VCr2Pd8 [C2/m], (20-1) surface | ML-RPBE | adsorption energy of OH by RPBE -0.50 eV
InAlP2 (110)/RhPb2 interface | ML-r2SCAN | interface energy 0.59 J/m²